Crystal	Symmetry	System	Functional	Remark	Result
cubic InAl3P4	P-43m	P self-interstitial (P_i)	ML-r2SCAN with HSE06 band edges	further charges may be stable	acceptor ionization energy (0/−) 1.47 eV
amorphous (HfO2)0.872(TiO2)0.103(La2O3)0.026	-	-	ML-r²SCAN	a learned potential made the glass	zero-frequency dielectric constant 20.2
tetragonal Ba2Zr2Cr2PdAu	I-4	-	ML-r²SCAN	-	B0 48.4 GPa
TaSAt3	P2/c	-	ML-r2SCAN and r2SCAN+rVV10	-	ε(0) 10.9
hexagonal KRb3Ce2Sn2Se8	P-6	-	ML-r2SCAN+rVV10	-	Tr(κL)/3 of the isotopically pure material at room temperature (BTE, r2SCAN functional) 0.77 W/(m·K)
tetragonal CaCd2BeTe4	I-4	-	ML-r2SCAN+rVV10	-	effective mass of electrons 0.219 m0
orthorhombic CsSc(HPO4)F2	C2221	-	ML-r2SCAN+U and HSE06	-	ε(0) 8.0
Ti(10-11)/α-In2Se3 monolayer (tetrahedral In down) contact	-	-	ML-r2SCAN+rVV10 with HSE06 band edges	this method failed a lab check	ΦBn 0.44 eV
Ag3CuI4	I-42m	-	ML-r2SCAN+rVV10	-	hole effective mass 1.09 m0
monoclinic Sr2ZrTi2O8	C2	-	ML-r²SCAN	-	effective mass of electrons 1.93 m0
film of I4/mcm Ta2Si(101) on P-3c1 Mg4Ta2O9(0001)	-	-	ML-r2SCAN+rVV10 with HSE06 band edges	this method failed a lab check	ΦBn 1.29 eV
tetragonal Hf3Cu4Sn4	I-42m	-	ML-r²SCAN	-	enthalpy of formation -0.24 eV atom⁻¹
monoclinic NbBr4 (niobium tetrabromide)	C2/m	(10-1) facet	ML-r2SCAN+rVV10	-	surface energy σ 0.17 J m⁻²
hexagonal Fe (iron)	P63/mmc	dilute solid solution of iridium	ML-r²SCAN	-	enthalpy of dissolution of the solute from its elemental form -0.38 eV
orthorhombic ThV2O7	Imma	-	ML-HSE	-	predicted VBM–CBM gap 4.33 eV
Fm-3m Rb2Se(111)/Fm-3m CaSe(100) heterojunction	-	-	ML-r2SCAN+rVV10 with HSE06 band edges	-	valence band lineup (Rb2Se measured from CaSe) 0.37 eV
monoclinic Cd2Si2AsP3	C2	Cd-site Ag (Ag_Cd)	ML-HSE	further charges may be stable	acceptor ionization energy (0/−) 0.20 eV
a-Al0.5Sc0.5O0.91N0.39/WS2 monolayer	-	-	ML-r2SCAN with hybrid band edges	a learned potential made the glass; this method failed a lab check	conduction-band offset ΔEc (Al0.5Sc0.5O0.91N0.39 minus WS2) 1.98 eV
trigonal B22P3Se4	P-3m1	-	ML-HSE	-	predicted VBM–CBM gap 3.32 eV
monoclinic LaIn12Sn15Pd8	C2/m	-	ML-r²SCAN	-	plasma frequency ωp 3.59 eV
Sr2Ge3O8	P21/c	N on O's site	ML-HSE	further charges may be stable	acceptor ionization energy (0/−) 2.19 eV
amorphous Ge30Si10Se60 (at.%)	-	-	ML-r2SCAN+rVV10	a learned potential made the glass	formation energy per atom -0.23 eV atom⁻¹
amorphous La0.55Si0.32Y0.13O1.468N0.128	-	-	an ML model of a learned potential	-	ρ 5.18 g/cm3
monoclinic Sr2LaAg4Ga2	C2/m	-	ML-r²SCAN	-	predicted VBM–CBM gap 0.00 eV